Estimates for ideal, clean interfaces

the NaCl-type NdSb (100)/trigonal BaMg2As2 (10-11) interface was studied in ML-estimated r2SCAN+rVV10 (remark: this method failed a lab check: work of separation), where its work of interfacial separation equals 0.77 J m⁻².

Fm-3m Pd(111) on Fm-3m CdF2(111) was studied in ML-estimated r2SCAN+rVV10 (remark: this method failed a lab check: work of separation), where its work of interfacial separation equals 0.81 J m⁻².

Within ML-estimated r2SCAN+rVV10, the hexagonal Ti3Se4 (10-10)/rhombohedral Ni3C (01-12) interface is found to have a work of interfacial separation of 2.2 J m⁻².

P42/mnm CrO2(110) on P-3m1 HfS2(0001) was studied in ML-estimated r2SCAN+rVV10 (remark: this method failed a lab check: work of separation), where its work of interfacial separation equals 0.51 J m⁻².

Within ML-estimated r2SCAN+rVV10, the tetragonal MgAs4 (101)/stannite-type Ag2ZnSnS4 (001) interface is found to have a work of interfacial separation of 0.79 J m⁻².

the trigonal Ti6O (0001)/B2 SmRh (111) interface was studied in ML-estimated r2SCAN+rVV10, where its work of interfacial separation equals 3.91 J m⁻².

Within ML-estimated r2SCAN+rVV10, Al(001) on SnO2(101) (rutile structure) (remark: this method failed a lab check: a work of adhesion's change between two substrates) is found to have a work of separation (WoS) of 2.75 J m⁻².

Within ML-estimated r2SCAN+rVV10, the cubic GaP (111)B/hexagonal Nd2O3 (01-11) interface is found to have a work of interfacial separation of 1.17 J m⁻².

Within ML-estimated r2SCAN+rVV10, the tetragonal TaMoN (001)/orthorhombic VB (111) interface is found to have a work of interfacial separation of 2.41 J m⁻².

Within ML-estimated r2SCAN+rVV10, the trigonal CaZn2As2 (10-11)/wurtzite-stannite Cu2CdSiS4 (010) interface is found to have a work of interfacial separation of 0.49 J m⁻².

the rhombohedral Ca2PI (0001)/cubic KCl (100) interface was studied in ML-estimated r2SCAN+rVV10, where its work of interfacial separation equals 0.14 J m⁻².

Within ML-estimated r2SCAN+rVV10, the hexagonal AuSn (10-11)/hexagonal AlB2 (10-11) interface is found to have a work of interfacial separation of 1.63 J m⁻².

Within ML-estimated r2SCAN+rVV10, the tetragonal NbAs (103)/cubic Ca (100) interface is found to have a work of interfacial separation of 1.91 J m⁻².

the cubic Laves phase HfMo2 (110)/tetragonal Fe2B (001) interface was studied in ML-estimated r2SCAN+rVV10, where its work of interfacial separation equals 4.74 J m⁻².

Within ML-estimated r2SCAN+rVV10, Pm-3m ThRh3(100) on Pm-3m TlBr(110) (remark: this method failed a lab check: work of separation) is found to have a work of interfacial separation of 1.67 J m⁻².

the cubic CaF2 (110)/orthorhombic perovskite BaTiO3 (100) interface was studied in ML-estimated r2SCAN+rVV10, where its work of interfacial separation equals 1.13 J m⁻².

the cubic Nb3Ge (111)/monoclinic TaON (100) interface was studied in ML-estimated r2SCAN+rVV10 (remark: this method failed a lab check: work of separation), where its work of interfacial separation equals 2.19 J m⁻².

Cmcm FeAl6(100) on P63/mmc Re(10-11) was studied in ML-estimated r2SCAN+rVV10, where its work of interfacial separation equals 4.6 J m⁻².

the full-Heusler Co2FeAl (111)/InSe (0001) (P-6m2) interface was studied in ML-estimated r2SCAN+rVV10 (remark: this method failed a lab check: work of separation), where its work of interfacial separation equals 1.39 J m⁻².

Within ML-estimated r2SCAN+rVV10, the rhombohedral KErTe2 (10-14)/rhombohedral GaBO3 (10-11) interface is found to have a work of interfacial separation of 1.02 J m⁻².

Within ML-estimated r2SCAN+rVV10, P63/mmc Ti3Al(0001) on I-42d CuAlSe2(103) (remark: this method failed a lab check: work of separation) is found to have a work of interfacial separation of 2.29 J m⁻².

the hexagonal PdTe (10-10)/hexagonal Zr5Si3 (10-10) interface was studied in ML-estimated r2SCAN+rVV10, where its work of interfacial separation equals 2.56 J m⁻².

the face-centered cubic Pd (110)/orthorhombic InPO4 (001) interface was studied in ML-estimated r2SCAN+rVV10 (remark: this method failed a lab check: work of separation), where its work of interfacial separation equals 1.83 J m⁻².

Within ML-estimated r2SCAN+rVV10, the hexagonal Co (10-10)/M'-type GdTaO4 (010) interface (remark: this method failed a lab check: work of separation) is found to have a work of interfacial separation of 1.16 J m⁻².

Fd-3m LiGa(111) on P4/nmm SnO(001) was studied in ML-estimated r2SCAN+rVV10 (remark: this method failed a lab check: work of separation), where its work of interfacial separation equals 0.39 J m⁻².

the cubic CdTe (100)/tetragonal Sr4As2O (001) interface was studied in ML-estimated r2SCAN+rVV10, where its work of interfacial separation equals 0.79 J m⁻².

the rhombohedral Y2C (0001)/cubic Mo3Ge (111) interface was studied in ML-estimated r2SCAN+rVV10, where its work of interfacial separation equals 2.98 J m⁻².

Within ML-estimated r2SCAN+rVV10, P63/mmc Os(10-10) on P63/mmc Sr(0001) is found to have a work of interfacial separation of 2.83 J m⁻².

Within ML-estimated r2SCAN+rVV10, the hexagonal Na3P (10-10)/orthorhombic ScAlN2 (010) [wurtzite (10-10)] interface is found to have a work of interfacial separation of 1.18 J m⁻².

Pm-3m BaMoO3(111) on Fm-3m K2Te(111) was studied in ML-estimated r2SCAN+rVV10 (remark: this method failed a lab check: work of separation), where its work of interfacial separation equals 0.85 J m⁻².

Li (110) on a VN (001) (rock salt type) substrate was studied in ML-estimated r2SCAN+rVV10 (remark: this method has passed no lab check, and failed one on pairs that react), where its work of separation (WoS) equals 1.89 J m⁻².

the tetragonal Hf3Si2 (100)/cubic Ir (110) interface was studied in ML-estimated r2SCAN+rVV10, where its work of interfacial separation equals 5.93 J m⁻².